Surrogate-model predictions

CsCl-type LiTl (111) on CsCl-type TbZn (100) / surrogate r²SCAN+rVV10 / interfacial work of separation: 2.23 J/m^2
rock-salt HoS (100) on fluorite-type NiSi2 (110) / surrogate r²SCAN+rVV10 / interfacial work of separation: 1.53 J/m^2
tetragonal Hf5Te4 (100) on γ-Sr2GeSe4 (100) / surrogate r²SCAN+rVV10 (remark: this method failed a lab check: work of separation) / interfacial work of separation: 0.82 J/m^2
rhombohedral RbTmS2 (10-14) on cubic TiPtSn (110) / surrogate r²SCAN+rVV10 / interfacial work of separation: 1.31 J/m^2
Pm-3m TlCl(110) on Pn-3m Ag2O(110) / surrogate r²SCAN+rVV10 / interfacial work of separation: 0.92 J/m^2
P21/c NdS2(010) on Fm-3m MgS(100) / surrogate r²SCAN+rVV10 / interfacial work of separation: 0.49 J/m^2
hexagonal CaAgAs (10-10) on monoclinic SrGa4O7 (110) / surrogate r²SCAN+rVV10 / interfacial work of separation: 1.37 J/m^2
cubic ScS (100) on monoclinic Sb2AsS2 (20-1) / surrogate r²SCAN+rVV10 (remark: this method failed a lab check: work of separation) / interfacial work of separation: 0.56 J/m^2